Rough figures, taken from calculations and perturbed at random

| formula | symmetry | system | method | transition level above valence band (-1/-3) [eV] |
|---|---|---|---|---|
| HfO2 | Pca21 | single C atom replacing O paired with N occupying one O site at nearest-neighbour distance | approximate HSE06 | 4.29 |